# A fitted model's guesses for known or invented materials

ML-r2SCAN meta-GGA run on Sr2Pt4SbAs3 in P-4m2 finished: E_coh with spin-orbit coupling = 4.3 eV per atom
ML-r²SCAN+rVV10 run on FrAg3HfS4 in P-43m finished: E_coh with spin-orbit coupling = 4.1 eV per atom